Predictions of a model fitted to DFT for materials that may not exist:

an ML model of the study of adsorption in HSE06+D4 (starting from r2SCAN's structures) gives GaZr2C(0001) (P63/mmc) a H adsorption energy (HSE06+D4) of -1.71 eV.

ML-r2SCAN+rVV10 gives BiCsGeTe3 (P21/m) (300 K) a lattice thermal conductivity κl in the absence of isotopic disorder of 0.65 W/(m K).

ML-r²SCAN predicts that a dilute W solute in Rh (Fm-3m) has an enthalpy of dissolution of the solute from its elemental form of -1.14 eV.

ML-RPBE gives Ga3Be2As3Se2(132) (Imm2) an O adsorption energy (RPBE) of 0.38 eV.